{"formula": "amorphous Ga84Si16 oxide", "xc": "ML-r2SCAN+rVV10", "remark": "a learned potential made the glass", "formation energy [eV/atom]": -2.16}
{"formula": "trigonal Mo3Mn8Ru", "sg": "P3m1", "xc": "ML-r2SCAN meta-GGA", "bulk modulus [GPa]": 123}
{"formula": "monoclinic LaYScTe3", "sg": "P2_1/m", "case": "(100)-oriented surface", "xc": "ML-r2SCAN+rVV10", "work function [eV]": 3.54}
{"formula": "Al3Ba/a-HfSiO4, with 4.5 interfacial O atoms per nm²", "xc": "ML-r2SCAN meta-GGA", "remark": "a learned potential made the glass; this method failed a lab check", "effective work function [eV]": 3.67}
{"formula": "1L-MoSSe (S side down) contacted by TiSe2", "xc": "ML-r2SCAN+rVV10 with HSE06 band edges", "remark": "this method failed a lab check", "electron barrier [eV]": 1.03}
{"formula": "4H-SiC covered by a-Pr0.8Be0.2O0.85N0.37", "xc": "ML-r2SCAN with hybrid band edges", "remark": "a learned potential made the glass; this method failed a lab check; 4f levels left out", "electron barrier [eV]": -0.38}
{"formula": "orthorhombic Cs2Ni2RhS4", "sg": "Fmmm", "xc": "ML-r2SCAN+rVV10", "shear modulus [GPa]": 15.6}
{"formula": "rhombohedral MgZnSeSi", "sg": "R3m", "xc": "ML-r2SCAN meta-GGA", "hole mass [m_e]": 0.50}
{"formula": "melt-quenched amorphous Ge16Si19Te19Se46 (at.%)", "xc": "ML-r2SCAN with HSE06's shift", "remark": "a learned potential made the glass; this method failed a lab check", "predicted Tauc gap [eV]": 1.30}
{"formula": "trigonal OsMo2Se2O4", "sg": "P3m1", "xc": "ML-r2SCAN+rVV10", "formation energy [eV/atom]": -1.34}
{"formula": "amorphous Hf61Ta29Al10 oxide", "xc": "ML-r2SCAN+rVV10", "remark": "a learned potential made the glass", "formation energy [eV/atom]": -3.47}
{"formula": "hexagonal NbN(10-10)/SnS2(0001) interface", "xc": "ML-r2SCAN+rVV10", "remark": "this method failed a lab check", "work of separation [J/m²]": 0.31}
{"formula": "melt-quenched amorphous (TiO2)0.659(ZrO2)0.259(Al2O3)0.081", "xc": "ML-r2SCAN+rVV10", "remark": "a learned potential made the glass", "Young's modulus [GPa]": 132}
{"formula": "InxAl1−xP (x = 0.5625)/In0.25Al0.375Ga0.375P heterojunction, strained to Zn0.6875Mg0.3125S (001)", "xc": "ML-HSE06 + spin-orbit coupling", "remark": "this method failed a lab check", "electron barrier from the first layer into the second [eV]": 0.11}
{"formula": "monoclinic CsAuBr4", "sg": "P2_1/c", "case": "at T = 300 K", "xc": "ML-r2SCAN+rVV10", "isotopically pure lattice thermal conductivity [W/(m K)]": 0.305}
{"formula": "Ca3GaSn3", "sg": "C2/m", "xc": "ML-r2SCAN meta-GGA", "bulk modulus [GPa]": 42.7}